Machine-learning estimates, not calculations

surrogate r2SCAN+rVV10 run on orthorhombic CaAg (001)/cubic LaRu2 (100) interface finished: work of separation = 2.16 J/m²
surrogate r2SCAN+rVV10 run on hexagonal Nb4AlC3 (0001)/tetragonal AlGaAs2 (001) [zincblende (100)] interface (remark: this method failed a lab check: work of separation) finished: work of separation = 2.46 J/m²
surrogate r2SCAN+rVV10 run on Ni (111) bonded to NaTaO3 (010) (remark: this method failed a lab check: a work of adhesion's change between two substrates) finished: work of separation = 0.8 J/m²
surrogate r2SCAN+rVV10 run on Zr(0001) on ZnTiO3(10−14) (ilmenite structure) (remark: this method failed a lab check: a work of adhesion's change between two substrates) finished: work of separation = 3.15 J/m²
surrogate r2SCAN+rVV10 run on Pd (001) bonded to Ta-terminated Ta2B (001) (remark: this method has passed no lab check, and failed one on pairs that react) finished: work of separation = 5.52 J/m²
surrogate r2SCAN+rVV10 run on P21/c MoO2(100) on P4/nmm ZrSiS(001) finished: work of separation = 0.55 J/m²
surrogate r2SCAN+rVV10 run on K2NiF4-type Ba2ZrS4 (001)/cubic Rb2SnCl6 (100) interface finished: work of separation = 0.25 J/m²
surrogate r2SCAN+rVV10 run on I-42d CuGaS2(101) on Fm-3m NaBr(110) finished: work of separation = 0.47 J/m²
surrogate r2SCAN+rVV10 run on tetragonal TiAl3 (112)/face-centered cubic Pt (100) interface finished: work of separation = 5.33 J/m²
surrogate r2SCAN+rVV10 run on tetragonal SrHCl (001)/trirutile MgSb2O6 (001) interface finished: work of separation = 0.62 J/m²
surrogate r2SCAN+rVV10 run on body-centered cubic Nb (111)/fcc Cu (111) interface finished: work of separation = 3.37 J/m²
surrogate r2SCAN+rVV10 run on C2/m NbTe2(10-1) on P3121 Te(10-10) (remark: this method failed a lab check: work of separation) finished: work of separation = 0.24 J/m²
surrogate r2SCAN+rVV10 run on fcc Cu (110)/face-centered cubic Pd (110) interface finished: work of separation = 3.6 J/m²
surrogate r2SCAN+rVV10 run on P63/mmc Os(0001) on F-43m InAs(110) (remark: this method failed a lab check: work of separation) finished: work of separation = 2.44 J/m²
surrogate r2SCAN+rVV10 run on tetragonal TiAlN2 (001) [rock salt (100)]/half-Heusler ThNiSn (110) interface (remark: this method failed a lab check: work of separation) finished: work of separation = 1.8 J/m²
surrogate r2SCAN+rVV10 run on Ca (001) bonded to Li-terminated LiAlO2 (101) (remark: this method failed a lab check: a work of adhesion's change between two substrates) finished: work of separation = 0.71 J/m²
surrogate r2SCAN+rVV10 run on orthorhombic Pd2B (101)/cubic BP (110) interface (remark: this method failed a lab check: work of separation) finished: work of separation = 1.83 J/m²
surrogate r2SCAN+rVV10 run on Pm-3m YPt3(100) on P-43m Cu3TaTe4(100) (remark: this method failed a lab check: work of separation) finished: work of separation = 1.6 J/m²
surrogate r2SCAN+rVV10 run on hexagonal Mg (0001)/cubic antiperovskite Ca3PN (110) interface (remark: this method failed a lab check: work of separation) finished: work of separation = 0.71 J/m²
surrogate r2SCAN+rVV10 run on cubic Nb3Sn (111)/cubic Rb2TeCl6 (111) interface (remark: this method failed a lab check: work of separation) finished: work of separation = 1.6 J/m²
surrogate r2SCAN+rVV10 run on cubic ZrB12 (110)/cuprite Cu2O (110) interface (remark: this method failed a lab check: work of separation) finished: work of separation = 2.57 J/m²
surrogate r2SCAN+rVV10 run on cubic CoGa (111)/cubic RhSi (100) interface finished: work of separation = 3.89 J/m²
surrogate r2SCAN+rVV10 run on rhombohedral MgPdF6 (01-12)/ilmenite-type CaSnO3 (0001) interface finished: work of separation = 0.82 J/m²
surrogate r2SCAN+rVV10 run on Re(0001) on N-ended Ta2N(11−21) (ε-Fe2N structure) (remark: this method has passed no lab check, and failed one on pairs that react) finished: work of separation = 3.58 J/m²
surrogate r2SCAN+rVV10 run on orthorhombic Y4C5 (010)/orthorhombic InPO4 (010) interface (remark: this method failed a lab check: work of separation) finished: work of separation = 2.86 J/m²
surrogate r2SCAN+rVV10 run on cubic MgAl2O4 (100)/cubic MgS (100) interface finished: work of separation = 1.3 J/m²
surrogate r2SCAN+rVV10 run on Zr (0001) bonded to Ta-terminated TaB2 (0001) (remark: this method has passed no lab check, and failed one on pairs that react) finished: work of separation = 4.78 J/m²
surrogate r2SCAN+rVV10 run on Fm-3m LuS(100) on P-421c Pd4S(110) finished: work of separation = 3.21 J/m²
surrogate r2SCAN+rVV10 run on P4/mbm V3B2(110) on F-43m InP(110) (remark: this method failed a lab check: work of separation) finished: work of separation = 3.2 J/m²
surrogate r2SCAN+rVV10 run on P6222 TaGe2(0001) on Pm-3m SmRh(111) finished: work of separation = 3.38 J/m²
surrogate r2SCAN+rVV10 run on full-Heusler Co2FeGa (100)/tetragonal NbPd3 (001) interface finished: work of separation = 5.26 J/m²
surrogate r2SCAN+rVV10 run on Ccce AuSn4(010) on Pnnm PtGe2(110) finished: work of separation = 1.03 J/m²